Machine-learning estimates, not calculations

compound  theory  remark  result
R-3m Pt2Te3 (0001) on top of Cmcm YGe3 (001)  ML-estimated r²SCAN+rVV10  -  work of separation per unit area 0.85 J/m2
Pm-3n Nb3Sn (100) on top of R-3m KLaO2 (10-14)  ML-estimated r²SCAN+rVV10  this method failed a lab check: work of separation  work of separation per unit area 1.43 J/m2
P63/mmc Tm (10-11) on top of F-43m ZrCoBi (110)  ML-estimated r²SCAN+rVV10  this method failed a lab check: work of separation  work of separation per unit area 2.68 J/m2
I4/m Ti4O5(101) on Pnma LaYO3(001)  ML-estimated r²SCAN+rVV10  this method failed a lab check: work of separation  work of separation per unit area 2.08 J/m2
Pm-3m Ti3InN (100) on top of P6/mmm YCo5 (0001)  ML-estimated r²SCAN+rVV10  -  work of separation per unit area 4.06 J/m2
Pm-3m ErMg (110) on top of P42/mnm MoO2 (100)  ML-estimated r²SCAN+rVV10  -  work of separation per unit area 3.67 J/m2
P21/m TaSe3 (10-1) on top of I41/amd YVO4 (100)  ML-estimated r²SCAN+rVV10  this method failed a lab check: work of separation  work of separation per unit area 0.27 J/m2
R-3c Zr3O (0001) on top of P63/mmc Ti3Al (0001)  ML-estimated r²SCAN+rVV10  -  work of separation per unit area 4.07 J/m2
P6/mmm YSi2(10-11) on Cmcm SrSn(111)  ML-estimated r²SCAN+rVV10  -  work of separation per unit area 1.13 J/m2
Ccce AuSn4 (001) on top of Pna21 ZnCl2 (110)  ML-estimated r²SCAN+rVV10  this method failed a lab check: work of separation  work of separation per unit area 0.4 J/m2
P41212 Ti5Si4 (100) on top of P63/mmc NbSe2 (0001)  ML-estimated r²SCAN+rVV10  -  work of separation per unit area 1.92 J/m2
I4/mmm HfH2 (101) on top of Cm AlGa3N4 (010) [wurtzite (11-20)]  ML-estimated r²SCAN+rVV10  this method failed a lab check: work of separation  work of separation per unit area 1.99 J/m2
Fm-3m Cu(111) on Pm-3m FeRh(110)  ML-estimated r²SCAN+rVV10  -  work of separation per unit area 3.59 J/m2
Pm-3m Ti3AlC (100) on top of Fm-3m Ir (111)  ML-estimated r²SCAN+rVV10  -  work of separation per unit area 5.14 J/m2
P63/mmc Hf2S (0001) on top of P63/mmc V2AlC (0001)  ML-estimated r²SCAN+rVV10  -  work of separation per unit area 4.4 J/m2
Fm-3m BaO(100) on R-3m LaCuO2(01-12)  ML-estimated r²SCAN+rVV10  -  work of separation per unit area 0.87 J/m2
Fm-3m LuS (100) on top of Pnma GeS (100)  ML-estimated r²SCAN+rVV10  this method failed a lab check: work of separation  work of separation per unit area 0.86 J/m2
SrO (001) (rock salt type)/Sn (100) interface  ML-estimated r²SCAN+rVV10  this method failed a lab check: a work of adhesion's change between two substrates  interface separation energy 0.67 J/m2
P4/mmm Ba2Nb5O9 (001) on top of P-3m1 ZrTe2 (0001)  ML-estimated r²SCAN+rVV10  -  work of separation per unit area 1.12 J/m2
LiGaO2 (100) (β-NaFeO2 type)/AgMg (110) interface  ML-estimated r²SCAN+rVV10  this method failed a lab check: a work of adhesion's change between two substrates  interface separation energy 1.73 J/m2
Fm-3m Rh (111) on top of Pm-3m CuAu3 (100)  ML-estimated r²SCAN+rVV10  -  work of separation per unit area 3.56 J/m2
R-3m HgIn(10-14) on P63/mmc Li3P(10-10)  ML-estimated r²SCAN+rVV10  this method failed a lab check: work of separation  work of separation per unit area 0.9 J/m2
P63/mmc BN (0001) on top of R-3m Ba3As2O8 (0001)  ML-estimated r²SCAN+rVV10  -  work of separation per unit area 0.38 J/m2
R-3 NiTiO3 (10-11) on top of Pca21 HfO2 (100)  ML-estimated r²SCAN+rVV10  -  work of separation per unit area 1.72 J/m2
Pnma BiCuS2 (001) on top of I4/m Ba2CaWO6 (110)  ML-estimated r²SCAN+rVV10  -  work of separation per unit area 0.92 J/m2
P6222 NbGe2 (0001) on top of P6222 TaGe2 (0001)  ML-estimated r²SCAN+rVV10  -  work of separation per unit area 4.15 J/m2
P6/mmm SrPd5 (0001) on top of R-3 MgPdF6 (01-12)  ML-estimated r²SCAN+rVV10  this method failed a lab check: work of separation  work of separation per unit area 2.72 J/m2
P213 CoSi (110) on top of F-43m ScPdSb (110)  ML-estimated r²SCAN+rVV10  this method failed a lab check: work of separation  work of separation per unit area 2.82 J/m2
Fm-3m SrS (100) on top of Fd-3m C (110)  ML-estimated r²SCAN+rVV10  -  work of separation per unit area 0.53 J/m2
Fm-3m Rh2P (110) on top of I-42d CuInS2 (110)  ML-estimated r²SCAN+rVV10  this method failed a lab check: work of separation  work of separation per unit area 1.79 J/m2
P21/c MoO2(100) on P63/mmc Mg(0001)  ML-estimated r²SCAN+rVV10  -  work of separation per unit area 1.87 J/m2
P63mc ZnO(11-20) on Fm-3m K2Te(111)  ML-estimated r²SCAN+rVV10  -  work of separation per unit area 0.49 J/m2